Estimates, from a fitted model

# ML-estimated polycrystalline shear modulus [GPa]; ML-estimated volume per atom [Å^3]; ML-estimated bulk modulus [GPa]
NbSY = 56, 19.66, 120
Ca2ZnSb2 = 24.6, 28.0, 43
Se0.58Te0.42 = 13.9, 28.9, 18
Ba4S10Ti3 = 27.1, 24.1, 59
F4LiNd = 34.2, 12.46, 78
S4SiZn2 = 28.1, 20.4, 60
KSrGaS3 (space group Pnma) = 17.7, 26.1, 32
Br4K2MoO14 = 12.7, 16.03, 21